Estimated by a model fitted to DFT

Y (0001)/rhombohedral oxyfluoride-type YOF (0001) interface
functional: ML-estimated r2SCAN+rVV10
remark: this method failed a lab check: a work of adhesion's change between two substrates
work of separation: 0.85 J/m²

F-43m InP(100) on F-43m LiZnP(110)
functional: ML-estimated r2SCAN+rVV10
work of separation: 0.81 J/m²